Machine-learning estimates, not calculations

Crystal, Method, Remark, Work of separation [J m-2]
P6/mmm YSi2(10-10) on I4/mmm NbPd3(001), ML-r2SCAN+rVV10, -, 4.65
SiC(110) [F4̄3m]/MgTe(101̄0) stack, ML-r2SCAN+rVV10, -, 1.11
Hf₃Ge₂(100)/BeSe(110) stack, ML-r2SCAN+rVV10, this method failed a lab check: work of separation, 1.24
PtGe₂(110)/TiO₂(100) [P4₂/mnm] stack, ML-r2SCAN+rVV10, this method failed a lab check: work of separation, 0.5
Te(101̄0)/IrAs₃(110) stack, ML-r2SCAN+rVV10, -, 1.34
P63/mmc Ti2InN(0001) on P-31m Ta2N(10-10), ML-r2SCAN+rVV10, -, 4.51
Pm-3m LaPb3(111) on R-3m RbSmO2(0001), ML-r2SCAN+rVV10, this method failed a lab check: work of separation, 0.45
K₂SnCl₆(100)/LiO(101̄2) stack, ML-r2SCAN+rVV10, -, 0.82
Fm-3m Co2MnSi(111) on Pnma ZrPtGe(001), ML-r2SCAN+rVV10, -, 4.46
NbAs₂(001)/NbTe₄(111) stack, ML-r2SCAN+rVV10, -, 1.97
HfIr₃(100)/WS₂(0001) stack, ML-r2SCAN+rVV10, this method failed a lab check: work of separation, 1.66
Sn(100) coating on TaN-terminated ε-TaN-type TaN(112̄1), ML-r2SCAN+rVV10, "this method has passed no lab check, and failed one on pairs that react", 2
AlB₂(0001)/Na₂O(111) stack, ML-r2SCAN+rVV10, this method failed a lab check: work of separation, 0.59
AlF₃(101̄4)/IrF₃(101̄4) stack, ML-r2SCAN+rVV10, -, 2.79
CoSi₂(111)/MgAu(100) stack, ML-r2SCAN+rVV10, -, 2.41
Fd-3m LaPt2(110) on Fm-3m LaMg3(110), ML-r2SCAN+rVV10, -, 2.72
ZrSi(010)/Na₃AgO₂(001) stack, ML-r2SCAN+rVV10, this method failed a lab check: work of separation, 0.55
P6222 NbGe2(0001) on P42/mbc SeO2(100), ML-r2SCAN+rVV10, this method failed a lab check: work of separation, 1.21
LaS(100)/WSe₂(0001) stack, ML-r2SCAN+rVV10, this method failed a lab check: work of separation, 0.81
BAsO₄(100)/PdS(110) stack, ML-r2SCAN+rVV10, -, 0.25
Ca(111) coating on SrF₂(110), ML-r2SCAN+rVV10, this method failed a lab check: a work of adhesion's change between two substrates, 0.57
YSi(001)/SrHBr(001) stack, ML-r2SCAN+rVV10, this method failed a lab check: work of separation, 0.39
ZrPtGe(001)/TbZn(110) stack, ML-r2SCAN+rVV10, -, 3.12
Pt₃Sn(111) coating on Al-terminated Ti₃AlC₂(0001), ML-r2SCAN+rVV10, "this method has passed no lab check, and failed one on pairs that react", 3.75